Machine-learning estimates, not calculations

ML-estimated r2SCAN+rVV10 gives R-3c Ni3C(11-23) on I4/mcm CoSn2(101) a work of separation of 2.98 J/m².
ML-estimated r2SCAN+rVV10 gives orthorhombic CaTi$_{2}$O$_{4}$(001)/monoclinic Y$_{2}$Si$_{2}$O$_{7}$(010) (remark: this method failed a lab check: work of separation) a work of separation of 1.73 J/m².
ML-estimated r2SCAN+rVV10 predicts that cubic ScPt$_{3}$(100)/hexagonal Zr$_{3}$Al$_{3}$C$_{5}$(0001) has a work of separation of 4.23 J/m².
ML-estimated r2SCAN+rVV10 predicts that hexagonal Re(0001)/orthorhombic TiSi(210) has a work of separation of 4.29 J/m².
ML-estimated r2SCAN+rVV10 gives orthorhombic InGaN$_{2}$(100) [wurtzite (11-20)]/tetragonal ZnGeP$_{2}$(101) a work of separation of 1.58 J/m².
ML-estimated r2SCAN+rVV10 gives hexagonal Y$_{5}$Ge$_{3}$(0001)/TaN(10$\bar{1}$0) [P$\bar{6}$m2] a work of separation of 1.92 J/m².
ML-estimated r2SCAN+rVV10 predicts that tetragonal Hf$_{2}$Si(211)/rhombohedral Bi(01$\bar{1}$2) has a work of separation of 1.93 J/m².
ML-estimated r2SCAN+rVV10 gives orthorhombic OsP$_{2}$(101)/cubic SrS(100) a work of separation of 0.8 J/m².
ML-estimated r2SCAN+rVV10 gives tetragonal Y$_{2}$BiO$_{2}$(103)/monoclinic ZrS$_{3}$(001) (remark: this method failed a lab check: work of separation) a work of separation of 0.59 J/m².
ML-estimated r2SCAN+rVV10 predicts that Td-WTe$_{2}$(001)/hexagonal Tm(10$\bar{1}$1) has a work of separation of 2.02 J/m².
ML-estimated r2SCAN+rVV10 predicts that fcc Ac(111)/tetragonal Ti$_{5}$Si$_{4}$(100) has a work of separation of 2.44 J/m².
ML-estimated r2SCAN+rVV10 predicts that tetragonal CoSn$_{2}$(100)/hexagonal GaN(0001)B (remark: this method failed a lab check: work of separation) has a work of separation of 2.68 J/m².
ML-estimated r2SCAN+rVV10 predicts that hexagonal Re(10$\bar{1}$0)/monoclinic Al$_{2}$O$_{3}$(100) (remark: this method failed a lab check: work of separation) has a work of separation of 1.18 J/m².
ML-estimated r2SCAN+rVV10 predicts that fcc Cu(110)/tetragonal TmOI(001) (remark: this method failed a lab check: work of separation) has a work of separation of 0.62 J/m².
ML-estimated r2SCAN+rVV10 predicts that cubic MgAl$_{2}$O$_{4}$(110)/orthorhombic SrSnO$_{3}$(001) has a work of separation of 2.84 J/m².
ML-estimated r2SCAN+rVV10 predicts that hcp Er(10$\bar{1}$1)/tetragonal VNi$_{3}$(101) has a work of separation of 4.19 J/m².
ML-estimated r2SCAN+rVV10 gives bcc V(100)/trigonal MgCl$_{2}$(0001) (remark: this method failed a lab check: work of separation) a work of separation of 0.33 J/m².
ML-estimated r2SCAN+rVV10 gives P63/mmc Lu(10-11) on P21/c Co2Al9(101) a work of separation of 3.5 J/m².
ML-estimated r2SCAN+rVV10 gives trigonal CaSb$_{2}$O$_{6}$(10$\bar{1}$2)/kesterite Cu$_{2}$ZnSnS$_{4}$(100) a work of separation of 1.05 J/m².
ML-estimated r2SCAN+rVV10 gives hcp Lu(0001)/tetragonal ZrH$_{2}$(101) a work of separation of 2.34 J/m².
ML-estimated r2SCAN+rVV10 predicts that tetragonal MoSi$_{2}$(110)/fcc Al(110) has a work of separation of 2.44 J/m².
ML-estimated r2SCAN+rVV10 predicts that hexagonal SrAgP(10$\bar{1}$4)/orthorhombic Te$_{2}$SO$_{7}$(010) has a work of separation of 1 J/m².
ML-estimated r2SCAN+rVV10 predicts that cubic Nb$_{3}$Pt(111)/tetragonal Co$_{2}$B(110) has a work of separation of 5.85 J/m².
ML-estimated r2SCAN+rVV10 predicts that orthorhombic Cs$_{2}$S$_{3}$(110)/wurtzite-stannite Cu$_{2}$MgSiSe$_{4}$(010) has a work of separation of 0.39 J/m².